a-Ca0.6Ga0.4O1.2 on single-layer MoSe2 was studied in ML-r²SCAN with hybrid band edges (remark: a learned potential made the glass; this method failed a lab check), where its electron injection barrier equals 2.21 eV. Within ML-DFT (r2SCAN), ZnSc2O4 in R3 (at 300 K) is found to have a lattice contribution to thermal conductivity in the isotopically pure limit of 6.7 W/m·K. Within ML-RPBE, the (0001) surface of Y3Cu8P6Pd16 in P-3m1 is found to have a ΔE_S (RPBE) of -0.99 eV. Within ML-r²SCAN with HSE06 band edges, InBi on 6H-SiC(000-1) (remark: this method failed a lab check) is found to have an electron barrier height of 2.35 eV. Within ML-HSE06 with spin–orbit coupling, GaAs1−xPx (x = 0.6875)/AlAs on a (001) GaP0.75Sb0.25 substrate (remark: this method failed a lab check) is found to have a barrier height for electrons going from GaAs0.3125P0.6875 to AlAs of -0.22 eV. Within ML-DFT (r2SCAN), Ti solute in Rh at 550 K is found to have a free energy change per solute atom on segregation from the bulk to grain boundaries of -0.16 eV. Within ML-r²SCAN+rVV10, RbLi2Bi in R-3m is found to have an estimated band gap of 0.66 eV. VAl2I8 in Pc was studied in ML-r²SCAN+rVV10, where its estimated band gap equals 2.39 eV. Within ML-hybrid DFT (HSE06), the point defect Fe_In in InP in F-43m (remark: further charges may be stable) is found to have a charge-state transition level (0/−) referenced to the VBM of 0.68 eV. Within ML-r²SCAN+rVV10, CsCrF2Se2S5 in C2 is found to have an estimated band gap of 1.80 eV. Within ML-DFT (r2SCAN), a (100) slab of SrRh2As2 in P2_1/c is found to have a work function Φ of 3.74 eV. non-crystalline Si0.38Al0.33Sc0.18Y0.11O1.542N0.098 was studied in ML-DFT (r2SCAN) (remark: a learned potential made the glass), where its ΔE_form equals -3.10 eV atom⁻¹. Within ML-r²SCAN+rVV10, non-crystalline Si0.67La0.18B0.1Ba0.05O0.759N0.701 (remark: a learned potential made the glass) is found to have a per-atom formation energy of -2.16 eV atom⁻¹. Na2Lu2B2SCl12 in P-1 was studied in ML-DFT (r2SCAN), where its electronic part of the relative permittivity at the r²SCAN level equals 2.73. Within ML-DFT (r2SCAN), Np2CrSe3O12 in P2_1/c (remark: without LO-TO splitting) is found to have a maximum zone-center phonon frequency (no LO-TO splitting) of 871 cm-1. A (100) slab of TlAuNa2As2S6 in I-42m was studied in ML-DFT (r2SCAN), where its surface energy per unit area equals 0.18 J/m^2. Within an ML model of the study of adsorption in HSE06 (starting from r²SCAN's structures), a (100) slab of LiHTe in Pnma is found to have a H2O adsorption energy (HSE06) of -0.58 eV. Ba3MgRuWO9 in P-3m1 was studied in ML-DFT (r2SCAN), where its bulk modulus K equals 136 GPa. Within an ML model of a learned potential, non-crystalline Ti0.44Zr0.3Si0.26O1.455N0.364 is found to have a dens. of 4.19 g/cm^3. Within an ML model of a dielectric-dependent hybrid with spin–orbit coupling, LaAlxSc1−xO3 (x = 0.75)/NaTaxSb1−xO3 (x = 0.5) on a (001) LaAlO3 substrate (remark: this method failed a lab check) is found to have a barrier height for holes going from LaAl0.75Sc0.25O3 to NaTa0.5Sb0.5O3 of 0.74 eV. Within ML-r²SCAN with HSE06 band edges, Cr3Ge on Cd2SeTe(001) (remark: this method failed a lab check) is found to have an electron barrier height of 0.08 eV. Zn2InO4 in P-1 was studied in ML-DFT (r2SCAN), where its hole effective mass m_p* equals 3.4 m_0. A (100) slab of Sr3Ca2Cu22As16 in I4mm was studied in ML-BEEF-vdW, on RPBE's structures, where its OOH adsorption energy (BEEF-vdW) equals 2.68 eV. β-(AlxIn1−x)2O3 (x = 0.75)/β-Al0.75In0.5Ga0.75O3 on a (001) β-AlGaO3 substrate was studied in an ML model of a dielectric-dependent hybrid with spin–orbit coupling (remark: this method failed a lab check), where its barrier height for holes going from β-Al1.5In0.5O3 to β-Al0.75In0.5Ga0.75O3 equals -0.37 eV. Within ML-hybrid DFT (HSE06), TiW2Se3S3O6 in R3 is found to have an electronic dielectric constant of 6.48. Within ML-r²SCAN+rVV10 with HSE06 band edges, the ZrSiS/single-layer MoSSe (Se side down) junction (remark: this method failed a lab check) is found to have an electron barrier height of 1.25 eV. KTaxSb1−xO3 (x = 0.5)/KTaO3 on a (001) Ba0.5Ca0.5Zr0.5Hf0.5O3 substrate was studied in an ML model of a dielectric-dependent hybrid with spin–orbit coupling (remark: this method failed a lab check), where its barrier height for electrons going from KTa0.5Sb0.5O3 to KTaO3 equals -0.59 eV. Within ML-DFT (r2SCAN), Sr in Pt at 800 K is found to have a free energy change per solute atom on segregation from the bulk to grain boundaries of -1.46 eV. NaSrTa2Al18O34 in Imm2 was studied in ML-r²SCAN+rVV10, where its shear modulus G equals 92 GPa. Within ML-r²SCAN+U, Na2TiV2O6 in C2/m is found to have a hole effective mass m_p* of 4.6 m_0. HoIn3 in P6_3/mmc was studied in ML-DFT (r2SCAN), where its bare plasma frequency ω_pl equals 5.02 eV. Within ML-r²SCAN+rVV10, SnRu2Se2S4 in P213 is found to have a bulk modulus K of 117 GPa.